Surrogate-model predictions

crystal & case & theory & remark & transition level above valence band (+3/+2) [eV] \\
\hline
4H-SiC & S on the C sublattice and a single Mn interstitial side by side & estimated HSE06 & shallow levels aren't counted & 1 \\